Neural-network predictions for known or invented materials (not first-principles results):

ML-r²SCAN with HSE06's shift run on amorphous Si63Al37 oxynitride with 28% N (remark: a learned potential made the glass; this method failed a lab check) finished: predicted E_Tauc = 5.6 eV
an ML model of a dielectric-dependent hybrid + SOC run on SrZrO3/KTaO3 heterojunction (substrate: Ba0.5Sr0.5HfO3(001)) (remark: this method failed a lab check) finished: conduction band offset ΔEc (positive if lower in SrZrO3) = -1.9 eV
ML-r²SCAN+rVV10 with HSE06 band edges run on Sr2TiO4(001) (K2NiF4 structure) with an Ag(111) overlayer finished: n-type SBH = 1.4 eV
ML-DFT-r2SCAN run on AuMg3Pt2 (P4/mmm) finished: plasma frequency ωp = 7.0 eV